These calculated values have been blurred a little, so none is exact.

Property: association energy (E_F at the VBM, positive = bound); system: the Si_B–O_N pair in zinc-blende boron nitride; approximate HSE06 value: -0.94 eV.
According to approximate HSE06, the association energy ((Nb_Sn-Zn_Sn)× from Nb_Sn• + Zn_Sn′, positive = bound) for the Zn_Sn–Nb_Sn pair in tetragonal rutile stannic oxide equals 1.0 eV.
Applied to the S_Si–Ge_Si pair in silicon, approximate HSE06 gives the association energy (E_F at the VBM, positive = bound) as about 0.2 eV.
Approximate PBE0 predicts the association energy ((Al_Ga-O_i)• from Al_Ga× + O_i•, positive = bound) for the O_i–Al_Ga pair in monoclinic IGZO (P2/m, #10, an ordered alloy) to be about 0.5 eV.
Our approximate PBE0 estimate of the association energy ((F_O-Si_Ge)• from F_O• + Si_Ge×, positive = bound) for F on O's site next to Si on Ge's site in rutile GeO2 (P42/mnm) is about 0.2 eV.
Within the approximate HSE06 approximation, the association energy ((N_C-v_Si)• from N_C• + v_Si×, positive = bound) for the v_Si–N_C pair in 3C-silicon carbide (remark: v_Si can rearrange into a lower defect) takes the value about 0.71 eV.
If you need the association energy ((Sc_Al-v_N)× from Sc_Al× + v_N×, positive = bound) for the v_N–Sc_Al pair in aluminum nitride, approximate r²SCAN gives about 0.84 eV.
Estimated association energy ((Sb_Ge-v_O)• from Sb_Ge• + v_O×, positive = bound) for the v_O–Sb_Ge pair in rutile germanium oxide (approximate HSE06): about 1.78 eV.
The short answer is that the approximate HSE06 association energy (Fermi level at the host's own trapped hole's level, positive = bound) for the Sc_Zr–Sc_Zr pair in baddeleyite (zirconium oxide) (remark: the host may rearrange around Sc_Zr(+1)) is 1.29 eV.
Evaluating the association energy ((Al_Si-v_O)• from Al_Si′ + v_O••, positive = bound) for the v_O–Al_Si pair in tetragonal hafnium orthosilicate (I41/amd, #141) with approximate r²SCAN gives about 1.29 eV.
For the association energy ((C_B-S_N)• from C_B× + S_N•, positive = bound) of the S_N–C_B pair in zinc-blende boron nitride (remark: C_B–S_N can rearrange into a lower defect), approximate r²SCAN yields 0.72 eV.
Entry for the v_Ga–Al_Ga pair in monoclinic IGZO (P2/m, #10, an ordered alloy) (remark: Al_Ga–v_Ga can rearrange into a lower defect; v_Ga can rearrange into a lower defect): approximate HSE06 association energy (E_F at the CBM, positive = bound) = 0.15 eV.
This section concerns the v_Al–Hf_Al pair in rhombohedral lanthanum aluminum oxide (R-3c, #167) (remark: the host may rearrange around Hf_Al–v_Al(+2); the host may rearrange around v_Al(+2); a lower state of v_Al(+2) may be missing), whose association energy (E_F at the VBM, positive = bound) in approximate HSE06 is about -0.70 eV.
Density functional theory with approximate HSE06 puts the association energy ((Li_Ga-H_i)× from Li_Ga′ + H_i•, positive = bound) for the H_i–Li_Ga pair in gallium(III) nitride at about 1.86 eV.
In the approximate HSE06 description of the v_Si–v_O pair in zircon (ZrSiO4) (remark: v_O–v_Si(+2) can rearrange into a lower defect; the host may rearrange around v_O–v_Si(+2); v_O–v_Si can rearrange into a lower defect; v_Si(0) can rearrange into a lower defect; the host may rearrange around v_Si(0); v_Si can rearrange into a lower defect), the association energy (E_F at the VBM, positive = bound) is 3.63 eV.
